ML estimates for possibly hypothetical materials:

crystal; symmetry; system; method; E_surf [J m⁻²]
tetragonal LiPt3 (001) surface; I4/mmm, No. 139; -; ML-r²SCAN; 1.84
CoCu3In4; P4/mmm; (103) surface; ML-r²SCAN; 0.81
WO3; C2; (130) surface; ML-r²SCAN; 0.63
BaSiF6; R-3m; (01-12) surface; ML-r²SCAN; 0.41
trigonal BaNb5Sn6Rh2 (0001) surface; P-3, No. 147; -; ML-r²SCAN; 0.78
GeHfO3; R-3; (0001) surface; ML-r²SCAN; 0.03
monoclinic Ti2Pt2SnGe (20-1) surface; Pm, No. 6; -; ML-r²SCAN; 1.85
cubic MgTi3B (100) surface; Pm-3m, No. 221; -; ML-r²SCAN; 1.81